Estimates, from a fitted model

Columns: ML-estimated lattice constant c [Å]; ML-estimated bulk modulus B [GPa]; ML-estimated volume per atom [Å³]; ML-estimated thermal conductivity λ [W/(m K)]; ML-estimated highest phonon frequency [cm⁻¹]
Sr3Cu3Sc4O12 [I4/mcm]: 8.04, 146, 12.4, 3.75, 667
I0.85Br0.15 [P63/mmc]: 11.15, 7.4, 43, 0.58, 214
GaCu5P [P4/mmm]: 7.53, 116, 12.8, 47.5, 323
Fe0.33V0.25Cr0.75Se2 [P-3m1]: 9.36, 60, 19.4, 2.04, 308
Fe3WO6 [R3]: 13.64, 146, 11.0, 2.69, 776
SmTeCl0.3Br0.7O3 [P4/nmm]: 9.79, 49.2, 18.5, 1.12, 699
Cu6Cd3As4Se12 [R3]: 12.65, 49.5, 23, 1.06, 261
Ca3MgIrO6 [R-3c]: 11.56, 136, 12.0, 2.77, 679
K6Br4O [R-3c]: 14.34, 17.2, 32, 0.94, 276
VGe2As3 [P6/mmm]: 8.26, 80, 18.5, 10.1, 310
Pr2Cr3As7Au9 [P-6]: 5.26, 100, 18.8, 2.20, 239
CrH12PdB4O4 [I41/amd]: 8.90, 27.3, 9.3, 2.45, 2779
BaNdFeCu0.85Ni0.15O5.08 [P4/mmm]: 9.07, 112, 13.0, 3.61, 658
GaReGe [P4/nmm]: 7.87, 182, 14.6, 7.1, 291
CrAs2F12 [I-42d]: 11.87, 15.2, 14.1, 1.50, 795
PbHf0.1Ti0.9Fe0.006O3 [P4mm]: 4.362, 77, 13.0, 2.08, 770
MgGaGeH [P3m1]: 4.750, 50.1, 16.7, 5.2, 1112
Mg0.95Zn0.05Sb2O4 [P42/mbc]: 6.44, 52, 15.3, 2.83, 721
Ba3FePO7 [P63mc]: 10.13, 83, 15.9, 1.71, 1027
KBiS2O6 [P63mc]: 10.41, 32.0, 15.5, 1.23, 1041
TlCr0.98Al0.02F4 [P-62m]: 6.41, 46.8, 15.1, 0.96, 594
CeCoSn [P-62m]: 4.277, 81, 21, 2.51, 227
Nb2SB0.65W0.35 [P63/mmc]: 8.92, 209, 14.7, 13.0, 596
Pr2B2Br [P-6m2]: 13.41, 80, 19.7, 12.0, 664
Zr2Fe2Sn [P4/mbm]: 4.594, 130, 17.4, 6.3, 271
Sn2Sb2Te4Se [R-3m]: 28.60, 36.8, 31, 0.492, 168
Rb4W2Cl10O [I4/mmm]: 13.52, 16.9, 28, 0.79, 557
Al0.8335Fe4.922Cu0.0725Ge2.173 [P63/mcm]: 6.14, 147, 12.7, 6.7, 379
BaMnBiI [P4/nmm]: 12.33, 25.7, 36, 1.45, 182
SmCd2Bi2 [P-3m1]: 7.36, 48.0, 29, 10.2, 131
Al2HgTe4 [I-4]: 11.49, 33.1, 31, 1.17, 336
Eu2BIP2 [R-3m]: 15.79, 35.8, 27, 2.20, 736